Estimated by a model fitted to DFT

When Al on C's site next to Be on Si's site in 4H-SiC in P63mc is calculated with ML-hybrid DFT (HSE06), the Eb for Al_C⁰ + Be_Si⁻² → (Al_C–Be_Si)⁻² (> 0 is attractive) is 1.15 eV.

When a defect pair of N at the O position and a F interstitial in rutile (TiO2) is calculated with surrogate hybrid DFT (HSE06), the Eb for N_O⁺⁴ + F_i⁻¹ → (N_O–F_i)⁺³ (> 0 is attractive) is 0.84 eV.

When a defect pair of a vacancy and a Cr interstitial in diamond cubic Si in Fd-3m is calculated with ML-hybrid DFT (HSE06), the Eb for v_Si⁻² + Cr_i⁺¹ → (v_Si–Cr_i)⁻¹ (> 0 is attractive) is 2.68 eV.

When a defect pair of Nb at the Al position and a Mn interstitial in sapphire (Al2O3) is calculated with ML-predicted hybrid DFT (HSE06), the Eb for Nb_Al⁺² + Mn_i⁺⁴ → (Nb_Al–Mn_i)⁺⁶ (> 0 is attractive) is -2.46 eV.